PtCs2SiS4 (space group I-42m, tetragonal), at 300 K by ML-r²SCAN -> phonon thermal conductivity of the isotopically pure crystal 1.55 W/m·K
HfRhAs (space group F-43m), temperature: 300 by ML-r²SCAN -> r2SCAN-BTE orientationally averaged lattice thermal conductivity at 300 K in the isotopically pure limit 19.2 W/m·K
BeZnTe2 (space group Pmc21, orthorhombic), at 300 K by ML-r2SCAN+rVV10 -> phonon thermal conductivity of the isotopically pure crystal 19.1 W/m·K
AlMg2SbN4 (space group Pmn21, orthorhombic), temperature: 300 by ML-r²SCAN -> r2SCAN-BTE orientationally averaged lattice thermal conductivity at 300 K in the isotopically pure limit 64 W/m·K
Cu6Ge3Te3P2N4 (space group Imm2, orthorhombic) by ML-r²SCAN -> r2SCAN-BTE orientationally averaged lattice thermal conductivity at 300 K in the isotopically pure limit 4.0 W/m·K
V2SrO4 (space group I41/amd, tetragonal), at 300 K by ML-r2SCAN+U -> phonon thermal conductivity of the isotopically pure crystal 5.4 W/m·K
Hg3Tl2Sc2GeSe9 (space group Cm, monoclinic), at 300 K by ML-r²SCAN -> phonon thermal conductivity of the isotopically pure crystal 0.316 W/m·K
Cu5Fe2Zn2Ge2S11 (space group P-1, triclinic) by ML-r2SCAN+rVV10 -> r2SCAN-BTE orientationally averaged lattice thermal conductivity at 300 K in the isotopically pure limit 7.1 W/m·K
Nb2BeSnS4 (space group I-4) by ML-r²SCAN -> r2SCAN-BTE orientationally averaged lattice thermal conductivity at 300 K in the isotopically pure limit 5.9 W/m·K
MnSrGeO5 (space group P212121, orthorhombic), at 300 K by ML-r2SCAN+U -> phonon thermal conductivity of the isotopically pure crystal 4.2 W/m·K
Mg2Ba2Sb2O (space group P63/mmc, hexagonal), at 300 K by ML-r2SCAN+rVV10 -> phonon thermal conductivity of the isotopically pure crystal 3.9 W/m·K
Sr4Cd2O7 (space group P21/c), at 300 K by ML-r²SCAN -> phonon thermal conductivity of the isotopically pure crystal 1.77 W/m·K
PbNaClF2 (space group Cmcm, orthorhombic), at 300 K by ML-r²SCAN -> phonon thermal conductivity of the isotopically pure crystal 1.32 W/m·K
LaAsP4 (space group P21/m, monoclinic), temperature: 300 by ML-r2SCAN+rVV10 -> r2SCAN-BTE orientationally averaged lattice thermal conductivity at 300 K in the isotopically pure limit 4.7 W/m·K
Ba10Mg3Fe2Pt5O20 (space group P63/mmc) by ML-r²SCAN -> r2SCAN-BTE orientationally averaged lattice thermal conductivity at 300 K in the isotopically pure limit 2.02 W/m·K
Te5As5Ir3Ru2 (space group C2, monoclinic), temperature: 300 by ML-r²SCAN -> r2SCAN-BTE orientationally averaged lattice thermal conductivity at 300 K in the isotopically pure limit 14.4 W/m·K
Cu5YSc2S6 (space group C2/m, monoclinic), at 300 K by ML-r²SCAN -> phonon thermal conductivity of the isotopically pure crystal 1.46 W/m·K
BaHF (space group P4/nmm), at 300 K by ML-r2SCAN+rVV10 -> phonon thermal conductivity of the isotopically pure crystal 5.4 W/m·K
PaMgLiKS5 (space group P-3, trigonal) by ML-r²SCAN -> r2SCAN-BTE orientationally averaged lattice thermal conductivity at 300 K in the isotopically pure limit 1.54 W/m·K
La5V2O12 (space group C2), at 300 K by ML-r2SCAN+U -> phonon thermal conductivity of the isotopically pure crystal 3.6 W/m·K
WRe2Zn2I2O5 (space group P21/m, monoclinic), at 300 K by ML-r2SCAN+rVV10 -> phonon thermal conductivity of the isotopically pure crystal 3.6 W/m·K
YNaTe2 (space group Fd-3m, cubic), at 300 K by ML-r2SCAN+rVV10 -> phonon thermal conductivity of the isotopically pure crystal 2.48 W/m·K
AlZnAsSe (space group Pmm2, orthorhombic), at 300 K by ML-r2SCAN+rVV10 -> phonon thermal conductivity of the isotopically pure crystal 16.7 W/m·K
Cu3Co2Er4Ba2O13 (space group P-1, triclinic), at 300 K by ML-r2SCAN+U -> phonon thermal conductivity of the isotopically pure crystal 2.69 W/m·K